CeZrCoBiO2 (space group F-43m, cubic) by ML-r2SCAN+rVV10 (remark: without LO-TO splitting) → highest phonon wavenumber at q = 0 (without LO–TO splitting) 492 cm^-1
LuInF6 (space group R-3, rhombohedral), at 300 K by ML-r2SCAN → isotopically pure κph 2.68 W m⁻¹ K⁻¹